These calculated values have been blurred a little, so none is exact.

The approximate DFT (r2SCAN) number for the segregation energy (from the interior of In0.25Ga0.75N) of Fe in place of Ga or In at the interface of In0.25Ga0.75N on GaN(0001) (2.85×10¹⁴ per cm²) (remark: a nearly equal site gives another shift) is about 0.0 eV.
Within the approximate DFT (r2SCAN) approximation, the segregation energy per defect for a Σ = 9 (114) CSL boundary in molybdenum with the atom at the expanded site replaced by sulfur takes the value -1.7 eV.
Note that the approximate hybrid DFT (HSE06) transition level above valence band (0/-2) for Cd_In–Be_In in indium phosphide InP (remark: the host may rearrange around Be_In–Cd_In(0)) is about 0.59 eV.
With approximate hybrid DFT (HSE06), the metastable transition level above valence band (-3/-4) for P_Si–La_Hf in Hf1 O4 Si1 (I4_1/amd) (remark: La_Hf–P_Si(-4) has rearranged away from the named sites; some electrons of La_Hf–P_Si(-4) may be the host's own; La_Hf–P_Si(-4) may not be converged) is 6.44 eV.
Approximate r²SCAN+rVV10 with HSE06 band edges puts the electron barrier from the lower sheet into the upper for Bi2Te2Se/WSe2 bilayer at about -1.37 eV.
According to approximate PBE0, the transition level above valence band (+1/0) for V_Zn–Sn_Zn in zinc oxide ZnO equals 0.71 eV.
With approximate r²SCAN (VASP, relaxed, spin orbit: False), the shift of the electron barrier for Si-site Sb at the junction of amorphous Ti0.50(Si,Ge)0.50 with Si0.5Ge0.5 (sample no. 1, layer 3, site no. 1, local environment: 2 Ge, 2 Si) is about -0.68 eV.
Q: What is the approximate DFT (r2SCAN) migration barrier (along [0 0 1]) for As migration by the interstitial mechanism in Si3N4 (P63/m, β-phase, charge -1)? A: about 1.04 eV.
For diffusion of O-site F via O vacancies in beryllium oxide BeO (P6_3mc, wurtzite, +3 charge state) (remark: The guest and the vacancy have formal charges of one sign, so they may repel, and be kept together only by the definition), the top of the highest hop in which the guest moves expected from approximate hybrid DFT (HSE06) is 1.31 eV.
For the interface of InP with In0.3125Ga0.6875As0.9375P0.0625, (001) orientation, at the in-plane lattice constant of InP, we find the approximate HSE06 with spin–orbit coupling electron barrier from the first layer into the second to be -0.4 eV.
The binding energy (positive if they attract) (P_C(+1) + Si_C(0) → P_C–Si_C(+1)) that approximate hybrid DFT (HSE06) assigns to Si_C–P_C in diamond (C) is -2.22 eV.
Modelling the Ir(Sr) alloy at 750 K with approximate DFT (r2SCAN), one finds that the segregation energy at the deepest site is about -2.96 eV.
